Values estimated by a neural network for materials that may not exist.

[ML-r2SCAN+U] InSr2SbO8 [Imm2]: formation enthalpy = -1.9 eV atom⁻¹
[ML-r²SCAN] (100) AcTh16Ru4N12 surface [Cmcm]: work function Φ = 2.4 eV
[ML-r2SCAN+rVV10] Pb2MoO4(SO4) [I-4]: effective mass of electrons = 2.3 m_0
[ML-r²SCAN] Zn3MnVN4 [P31m]: plasma frequency ωp = 2.0 eV